Machine-learning estimates, not calculations

Compound & Space group & System & Theory & Result \\
\hline
wurtzite GaN & - & defect pair of a F dopant on a N site and a Be interstitial (F_N–Be_i) & ML-predicted hybrid DFT (HSE06) & binding energy of the complex (isolated defects minus complex) for neutral pair from neutral constituents 1.22 eV \\
Si2N2O & Cmc21 & O on N's site next to S on O's site & surrogate hybrid DFT (HSE06) & binding energy of the complex (isolated defects minus complex) for O_N³⁻ + S_O⁰ -> (O_N–S_O)³⁻ 0.8 eV \\
zinc-blende SiGe & F-43m & O on Ge's site next to a vacancy of Si, an ordered alloy & estimated hybrid DFT (HSE06) & binding energy of the complex (isolated defects minus complex) for O_Ge⁰ + V_Si⁻ -> (O_Ge–V_Si)⁻ 2.55 eV \\
beta-Ga2O3 & #12 & defect pair of a Lu dopant on a Ga site and a S dopant on an O site (LuGa–SO) & ML-predicted hybrid DFT (HSE06) & binding energy of the complex (isolated defects minus complex) for Lu_Ga⁰ + S_O²⁺ -> (Lu_Ga–S_O)²⁺ -0.09 eV \\
bixbyite In2O3 & Ia-3 & Ca on In's site next to Ga on In's site & ML-hybrid DFT (HSE06) & binding energy of the complex (isolated defects minus complex) for neutral pair from neutral constituents 0.36 eV \\
zinc-blende ZnSe & #216 & defect pair of a Sb dopant on a Zn site and a Li interstitial (Sb_Zn–Li_i) & ML-estimated hybrid DFT (HSE06) & binding energy of the complex (isolated defects minus complex) for Sb_Zn⁰ + Li_i⁺ -> (Sb_Zn–Li_i)⁺ 0.21 eV \\
α-quartz SiO2 & - & defect pair of a Cu dopant on a Si site and a P dopant on a Si site (CuSi–PSi) & estimated hybrid DFT (HSE06) & binding energy of the complex (isolated defects minus complex) for Cu_Si³⁻ + P_Si⁺ -> (Cu_Si–P_Si)²⁻ 3.17 eV \\
cubic Sc2O3 & #206 & defect pair of a Cl dopant on an O site and a F dopant on an O site (ClO–FO) & ML-estimated hybrid DFT (HSE06) & binding energy of the complex (isolated defects minus complex) for Cl_O⁻ + F_O⁻ -> (Cl_O–F_O)²⁻ 0.46 eV \\
2H-WSe2 & - & defect pair of a P dopant on a Se site and a Co interstitial (P_Se–Co_i) & surrogate hybrid DFT (HSE06) & binding energy of the complex (isolated defects minus complex) for neutral pair from neutral constituents 1.82 eV \\
3C-SiC & F-43m & C on Si's site next to Ge on Si's site & surrogate hybrid DFT (HSE06) & binding energy of the complex (isolated defects minus complex) for C_Si⁰ + Ge_Si⁰ -> (C_Si–Ge_Si)⁰ 0.02 eV \\
monoclinic HfO2 & - & defect pair of a Se dopant on an O site and a Si dopant on a Hf site (SeO–SiHf) & estimated hybrid DFT (HSE06) & binding energy of the complex (isolated defects minus complex) for Se_O⁴⁺ + Si_Hf⁰ -> (Se_O–Si_Hf)⁴⁺ 3.07 eV \\
c-Si & - & defect pair of Ag on a lattice site and C on a lattice site (AgSi–CSi) & ML-predicted hybrid DFT (HSE06) & binding energy of the complex (isolated defects minus complex) for E_F = E_v + E_g/2 0.77 eV \\
cubic GaP & - & defect pair of an In dopant on a Ga site and the P vacancy (InGa–VP) & surrogate hybrid DFT (HSE06) & binding energy of the complex (isolated defects minus complex) for In_Ga⁰ + V_P³⁻ -> (In_Ga–V_P)³⁻ 0.65 eV \\
cubic BN & - & defect pair of a Ga dopant on a B site and the B vacancy (GaB–VB) & estimated hybrid DFT (HSE06) & binding energy of the complex (isolated defects minus complex) for Ga_B⁰ + V_B²⁻ -> (Ga_B–V_B)²⁻ 0.85 eV \\
argutite (GeO2) & - & defect pair of a Mg dopant on a Ge site and a Cl interstitial (Mg_Ge–Cl_i) & surrogate hybrid DFT (HSE06) & binding energy of the complex (isolated defects minus complex) for p-type limit, E_F = E_v 1.53 eV \\
C & #227 & defect pair of Ca on a lattice site and Ge on a lattice site (CaC–GeC) & surrogate hybrid DFT (HSE06) & binding energy of the complex (isolated defects minus complex) for Ca_C²⁻ + Ge_C⁰ -> (Ca_C–Ge_C)²⁻ -1.27 eV \\
zinc-blende GaAs & - & defect pair of a Se dopant on an As site and a Si dopant on a Ga site (SeAs–SiGa) & surrogate hybrid DFT (HSE06) & binding energy of the complex (isolated defects minus complex) for Se_As⁺ + Si_Ga⁺ -> (Se_As–Si_Ga)²⁺ -0.57 eV \\
zinc-blende InP & - & defect pair of a B dopant on an In site and a C dopant on a P site (BIn–CP) & ML-predicted hybrid DFT (HSE06) & binding energy of the complex (isolated defects minus complex) for B_In⁰ + C_P⁻ -> (B_In–C_P)⁻ -0.23 eV \\
beta-Si3N4 & - & defect pair of a Ca dopant on a Si site and a Na dopant on a Si site (CaSi–NaSi) & estimated hybrid DFT (HSE06) & binding energy of the complex (isolated defects minus complex) for Ca_Si²⁻ + Na_Si³⁻ -> (Ca_Si–Na_Si)⁵⁻ -2.07 eV \\
CuAu-I ordered InGaAs2 & P-4m2 & Mg on In's site next to Mn on In's site, an ordered alloy & estimated hybrid DFT (HSE06) & binding energy of the complex (isolated defects minus complex) for neutral pair from neutral constituents 0 eV \\
zinc-blende AlAs & #216 & defect pair of a B dopant on an Al site and a C dopant on an As site (BAl–CAs) & ML-hybrid DFT (HSE06) & binding energy of the complex (isolated defects minus complex) for n-type limit, E_F = E_c -0.37 eV \\
rutile SnO2 & - & defect pair of a Lu dopant on a Sn site and a Na dopant on a Sn site (LuSn–NaSn) & estimated hybrid DFT (HSE06) & binding energy of the complex (isolated defects minus complex) for Lu_Sn⁻ + Na_Sn²⁻ -> (Lu_Sn–Na_Sn)³⁻ -0.16 eV \\
2H-MoS2 & P63/mmc & B on Mo's site next to interstitial K & estimated hybrid DFT (HSE06) & binding energy of the complex (isolated defects minus complex) for neutral pair from neutral constituents 2.11 eV \\
wurtzite BeO & #186 & defect pair of a B dopant on a Be site and a C dopant on an O site (BBe–CO) & ML-hybrid DFT (HSE06) & binding energy of the complex (isolated defects minus complex) for B_Be⁺ + C_O²⁻ -> (B_Be–C_O)⁻ 3.46 eV \\
InGaZnO4 & #10 & defect pair of an As dopant on an O site and a N dopant on an O site (AsO–NO), chemically ordered alloy & ML-hybrid DFT (HSE06) & binding energy of the complex (isolated defects minus complex) for As_O⁴⁺ + N_O⁰ -> (As_O–N_O)⁴⁺ 2.65 eV \\
zinc-blende ZnS & - & defect pair of an Ag dopant on a Zn site and a W dopant on a Zn site (AgZn–WZn) & estimated hybrid DFT (HSE06) & binding energy of the complex (isolated defects minus complex) for Ag_Zn⁻ + W_Zn²⁺ -> (Ag_Zn–W_Zn)⁺ 0.88 eV \\
cubic Y2O3 & - & defect pair of a Sb dopant on an Y site and a F interstitial (Sb_Y–F_i) & surrogate hybrid DFT (HSE06) & binding energy of the complex (isolated defects minus complex) for n-type limit, E_F = E_c -0.33 eV \\
anatase TiO2 & I41/amd & Ca on Ti's site next to Sb on Ti's site & ML-hybrid DFT (HSE06) & binding energy of the complex (isolated defects minus complex) for neutral pair from neutral constituents 2.42 eV \\
zircon (ZrSiO4) & - & defect pair of a Nb dopant on a Zr site and the O self-interstitial (Nb_Zr–O_i) & surrogate hybrid DFT (HSE06) & binding energy of the complex (isolated defects minus complex) for neutral pair from neutral constituents 0.94 eV \\
hexagonal La2O3 & - & defect pair of a Ge dopant on a La site and a Ni dopant on a La site (GeLa–NiLa) & ML-predicted hybrid DFT (HSE06) & binding energy of the complex (isolated defects minus complex) for neutral pair from neutral constituents 3.27 eV \\
2H-WS2 & P63/mmc & Se on S's site next to Sn on W's site & ML-hybrid DFT (HSE06) & binding energy of the complex (isolated defects minus complex) for E_F = E_v + E_g/2 -0.1 eV \\
monoclinic ZrO2 & P21/c & Ge on Zr's site next to S on O's site & ML-predicted hybrid DFT (HSE06) & binding energy of the complex (isolated defects minus complex) for Ge_Zr⁰ + S_O⁶⁺ -> (Ge_Zr–S_O)⁶⁺ 1.53 eV \\